These calculated values have been blurred a little, so none is exact

{"formula": "bulk hexagonal BN", "case": "C_B-V_B complex", "xc": "approximate HSE06", "remark": "v_B can rearrange into a lower defect", "binding energy for C_B(0) + v_B(-2) → C_B–v_B(-2) [eV]": 2.73}
{"formula": "hafnon (HfSiO4)", "case": "complex of substitutional B on the Si sublattice and Ti replacing a Hf atom", "xc": "approximate HSE06", "remark": "the host may rearrange around B_Si–Ti_Hf(+2)", "binding energy (Fermi level at the valence band's top) [eV]": 0.15}
{"formula": "HfO2", "sg": "Pca21", "case": "N on O's site next to Ta on Hf's site", "xc": "approximate HSE06", "remark": "the host may rearrange around N_O–Ta_Hf(+6); N_O–Ta_Hf(+6) may not be converged", "transition level above valence band (+6/+4) [eV]": 1.24}
{"formula": "diamond cubic Si", "sg": "Fd-3m", "case": "1NN complex of interstitial Ni with the Se-on-Si substitution", "xc": "approximate HSE06", "location of ε(+2/+1) above the valence band edge [eV]": 0.44}
{"formula": "α-Al2O3", "case": "H_i defect and one Si atom in place of a host Al atom side by side", "xc": "approximate HSE06", "binding energy for Si_Al(+1) + H_i(-1) → Si_Al–H_i(0) [eV]": 0.77}
{"formula": "monoclinic ZrO2", "case": "C on O's site next to Ti on Zr's site", "xc": "approximate HSE06", "remark": "the host may rearrange around C_O–Ti_Zr(+6); C_O–Ti_Zr(+6) may not be converged; C_O(+6) may not be converged; the host may rearrange around Ti_Zr(+2)", "binding energy when E_F lies at the host's own trapped hole's level [eV]": 0.11}
{"formula": "wurtzite GaN", "case": "Zn replacing a Ga atom paired with a Ga vacancy", "xc": "approximate HSE06", "remark": "Zn_Ga–v_Ga(0) can rearrange into a lower defect; the host may rearrange around Zn_Ga–v_Ga(0); Zn_Ga–v_Ga can rearrange into a lower defect", "binding energy with pair and constituents neutral [eV]": 0.96}
{"formula": "Cu2O", "sg": "Pn-3m", "case": "Na_Cu-Zn_Cu pair", "xc": "approximate HSE06", "binding energy (positive if they attract) (Fermi level at the conduction band's bottom) [eV]": 0.35}